Estimated by a model fitted to DFT

Pm-3m MgAg(110) on P-6m2 LiPd(10-11)
functional: ML-estimated r²SCAN+rVV10
work of interfacial separation: 2.11 J m⁻²

Pm-3m YAg(100) on I41/amd TiO2(101)
functional: ML-estimated r²SCAN+rVV10
remark: this method failed a lab check: work of separation
work of interfacial separation: 2.98 J m⁻²

cubic LiZn (110)/rhombohedral B<sub>6</sub>As (01-12)
functional: ML-estimated r²SCAN+rVV10
remark: this method failed a lab check: work of separation
work of interfacial separation: 2.31 J m⁻²

hexagonal Mo<sub>2</sub>GaC (0001)/cubic HfIr<sub>3</sub> (111)
functional: ML-estimated r²SCAN+rVV10
work of interfacial separation: 5.65 J m⁻²

hexagonal Os (10-11)/tetragonal Ti<sub>3</sub>Ge (101)
functional: ML-estimated r²SCAN+rVV10
work of interfacial separation: 5.61 J m⁻²

Fm-3m Pb(100) on I-42m Cu2CdSnS4(001)
functional: ML-estimated r²SCAN+rVV10
remark: this method failed a lab check: work of separation
work of interfacial separation: 0.52 J m⁻²

cubic Ni<sub>3</sub>Si (111)/cubic Ag (100)
functional: ML-estimated r²SCAN+rVV10
work of interfacial separation: 2.64 J m⁻²

V (110) on Ta<sub>2</sub>O<sub>5</sub> (110) (B-type pentoxide type)
functional: ML-estimated r²SCAN+rVV10
remark: this method failed a lab check: a work of adhesion's change between two substrates
work of separation (WoS): 2.49 J m⁻²